A fitted model's guesses for materials that may not exist.

With ML-DFT (r2SCAN), we obtain for a-Si₅₅N₂₃H₂₂ (density 2.024 g/cm³) (remark: a learned potential made the glass) a static dielectric constant of 9.5.
Calculations on amorphous 84.4SiO₂·12.7Al₂O₃·2.9Y₂O₃ with ML-DFT (r2SCAN) (remark: a learned potential made the glass) yield a static dielectric constant of 4.90.
With ML-DFT (r2SCAN), we obtain for a-Sn₄₂Si₂₂As₃₆ (remark: a learned potential made the glass) a static dielectric constant of 24.0.
With ML-DFT (r2SCAN), we obtain for amorphous Si94Zr6 at 2.368 g/cm³ (remark: a learned potential made the glass) a static dielectric constant of 17.9.